According to ML-r2SCAN+rVV10, C3 N1 Zr4 [R-3m] has an interband ε2 (1.5 eV) of 8.3. At the ML-r2SCAN level, Sc2HfSe5 [Cmcm] shows an isochoric specific heat at 298 K of 0.285 J/(g K). According to ML-r2SCAN shifted to the HSE06 gap, ordered K<sub>1.5</sub>Cs<sub>0.5</sub>CuH<sub>3</sub> [P-3m1] has a birefringence at 589 nm of 0.091. At the ML-r2SCAN+rVV10 level, Cu2 Hg1 Pb1 S4 [I-42m] shows a cohesive energy of 3.29 eV/atom. At the ML-r2SCAN+rVV10 level, a film of TaSi<sub>2</sub>(10-10) on SnO<sub>2</sub>(110), coincidence cell 2 shows an interface dipole of -2.07 eV. According to ML-r2SCAN, Pd1 Pt3 Sn4 Sr2 [P2<sub>1</sub>2<sub>1</sub>2<sub>1</sub>] has a reflectance (633 nm) of 65.4 %. At the ML-r2SCAN level, Al5 Hf1 Ta4 [P4/mmm] shows a formation energy with spin-orbit coupling of -0.32 eV/atom. At the ML-r2SCAN level, Ge1 Li2 Pt9 [P4/mmm] shows a formation energy with spin-orbit coupling of -0.35 eV/atom. At the ML-r2SCAN+U level, Ca1 Ni3 O4 [R-3m] shows a largest atomic moment of 1.66 μB. According to ML-r2SCAN, Al6 As6 Fe1 Mg2 Mn1 [Fmmm] has a hydrostatic bulk modulus of 74 GPa. At the ML-r2SCAN level, La2Th3In3Co2Cu9 [C2/m] shows a rms Fermi velocity of 2.81 ×10⁵ m/s. At the ML-r2SCAN+rVV10 level, Bi1 La3 S6 [P2<sub>1</sub>/m] shows a highest phonon frequency of 322 cm-1.